# Estimates from a network trained on simulations for materials that may not exist

[ML-DFT (r2SCAN)] monoclinic F3NaOTi (P21/c): conduction-band effective mass = 9.4 m_e